Approximate values from a learned model for materials that may not exist (not simulated directly)

With ML-HSE06, we obtain for O vacancy in B2PdZrO6 [C2] (remark: further charges may be stable) a (0/+) donor level above the valence band of 1.77 eV.